Estimates, from a fitted model

# ML-estimated enthalpy of formation [eV per atom]; ML-estimated thermal conductivity [W/(cm K)]; ML-estimated atomic volume Ω [Å³]
cesium hexafluorophosphate (CsPF6) is -3.00, 0.0127, 16.95
P0.8As1.2PtO7 is -1.40, 0.082, 12.44
Se8O23 is -0.53, 0.0378, 15.37
Li3LaAlSb3 is -0.75, 0.0212, 24.0
Ti5Ni3 is -0.32, 0.053, 14.60
scandium hexaboride (ScB6) is -0.41, 0.51, 9.16
CaMg2Pt4Rh is -0.70, 0.476, 16.53
Cl6Cs2NaPr is -2.49, 0.0066, 32.2